Estimated by a model fitted to DFT

ML-r2SCAN+rVV10 predicts that a CoPt (101) [P4/mmm]/Hf3Si2 (100) [P4/mbm] stack has an interface separation energy of 3.98 J/m².
ML-r2SCAN+rVV10 gives a TaSi2 (0001) [P6_422]/ScAlN2 (010) [Pmc2_1] [wurtzite (10-10)] stack (remark: this method failed a lab check: work of separation) an interface separation energy of 2.4 J/m².